Machine-learning estimates, not calculations

compound & method & remark & ideal work of separation (W_sep) [J/m²] \\
\hline
tetragonal InGaP2(112) [zincblende (110)] with a hexagonal osmium(0001) overlayer & ML-predicted r²SCAN+rVV10 & this method failed a lab check: work of separation & 3.18 \\